crystal  method  mass density [g/cc]
amorphous La68Ta20Si12 oxide  an ML model of a learned potential  6.09